Q: What does ML-DFT-r2SCAN give for amorphous Ga48Zr33Hf19 oxide (remark: a learned potential made the glass)?
A: The static dielectric constant is 16.7.

Q: What does ML-DFT-r2SCAN give for Ba4Ta2O9 (P-6) (at 300 K)?
A: The isotopically pure lattice thermal conductivity is 1.28 W/(m K).

Task: estimate the ML-r2SCAN+rVV10 result for Y3In3ZrSe8 (R-3m) (at 300 K).
Answer: isotopically pure lattice thermal conductivity 0.87 W/(m K)

Task: estimate the ML-DFT-r2SCAN result for Ca5O4Br2 (Ibam).
Answer: electronic permittivity by r2SCAN 3.37

Q: What does ML-DFT-r2SCAN give for a neutral N monovacancy (VN) in PuSi2N (Cmmm) (N-rich)?
A: The formation energy is 2.99 eV.

Task: estimate the ML-DFT-r2SCAN result for an isolated W solute atom in Pd (Fm-3m).
Answer: heat of solution from its element -0.84 eV

Task: estimate the ML-r2SCAN+rVV10 result for a-Hf72Ti28 (ρ = 2.380 g/cm³) (remark: a learned potential made the glass).
Answer: Young's modulus 90 GPa

Q: What does ML-DFT-r2SCAN give for a-W68B32 (remark: a learned potential made the glass)?
A: The density is 16.38 g/cm³.

Task: estimate the ML-r2SCAN+rVV10 result for melt-quenched amorphous Zr0.95Al0.05O0.79N0.79 (remark: a learned potential made the glass).
Answer: Young's modulus 152 GPa

Task: estimate the ML-DFT-HSE06 result for Cs2(UO2)2(WO4)3 (P-421m).
Answer: predicted band gap 3.79 eV

Q: What does ML-DFT-r2SCAN give for TlBa2ReN4 (P-1)?
A: The formation energy is -0.75 eV/atom.

Task: estimate the ML-r2SCAN+rVV10 result for melt-quenched amorphous As9B25Te66 (remark: a learned potential made the glass).
Answer: density 5.02 g/cm³

Task: estimate the ML-r2SCAN+rVV10 with HSE06 band edges result for Te-site Sb (SbTe) in Ag2CdGeTe2Se2 (C2) (in the growth that favours it most) (remark: further charges may be stable).
Answer: formation energy with Fermi level in mid gap 1.02 eV

Q: What does ML-DFT-r2SCAN give for the (111) face of Dy3Ag12Sn8 (Fm-3m)?
A: The work function is 4.35 eV.

Task: estimate the ML-DFT-r2SCAN result for Ca9Ge3O2 (P-3m1).
Answer: bulk modulus 52 GPa

Q: What does ML-r2SCAN+U give for CaCoOTe (P63mc) (remark: without LO-TO splitting)?
A: The highest zone-center phonon is 573 cm-1.